Machine-learning estimates, not calculations

CaCN2 (01-12) (R-3m) covered by Cu (100) (Fm-3m) by surrogate r2SCAN+rVV10 (remark: this method failed a lab check: work of separation) => ideal work of separation 0.86 J/m2
Pt3Sn(111) on LaInO3(001) (orthorhombic perovskite structure) by surrogate r2SCAN+rVV10 (remark: this method failed a lab check: a work of adhesion's change between two substrates) => ideal work of separation 1.56 J/m2
ZnAs2 (100) (P21/c) covered by Rh (100) (Fm-3m) by surrogate r2SCAN+rVV10 (remark: this method failed a lab check: work of separation) => ideal work of separation 2.33 J/m2
Be (0001)/Al2O3 (11−20) (corundum type) by surrogate r2SCAN+rVV10 (remark: this method failed a lab check: a work of adhesion's change between two substrates) => ideal work of separation 1.16 J/m2
LiC (101) (Immm) covered by NbIr3 (100) (Pm-3m) by surrogate r2SCAN+rVV10 (remark: this method failed a lab check: work of separation) => ideal work of separation 2.29 J/m2
BaAg5 (10-10) (P6/mmm) covered by ZrTe2 (0001) (P-3m1) by surrogate r2SCAN+rVV10 => ideal work of separation 1.08 J/m2
Fm-3m NiSi2(111) on R-3m RbHoO2(10-11) by surrogate r2SCAN+rVV10 (remark: this method failed a lab check: work of separation) => ideal work of separation 0.68 J/m2
Pt (111)/ζ-Fe2N-structured Mo2C (111) by surrogate r2SCAN+rVV10 (remark: this method has passed no lab check, and failed one on pairs that react) => ideal work of separation 4.02 J/m2
Ta (110) (Im-3m) covered by B13C2 (01-12) (R-3m) by surrogate r2SCAN+rVV10 => ideal work of separation 5.08 J/m2
Sr (111)/rock salt-structured CaO (110) by surrogate r2SCAN+rVV10 (remark: this method failed a lab check: a work of adhesion's change between two substrates) => ideal work of separation 1.1 J/m2
ZnS (10-10) (P63mc) [4H polytype] covered by CuAl2 (101) (I4/mcm) by surrogate r2SCAN+rVV10 (remark: this method failed a lab check: work of separation) => ideal work of separation 0.97 J/m2
Ca (111)/MgB-terminated aluminium diboride-structured MgB2 (10−14) by surrogate r2SCAN+rVV10 (remark: this method has passed no lab check, and failed one on pairs that react) => ideal work of separation 1.98 J/m2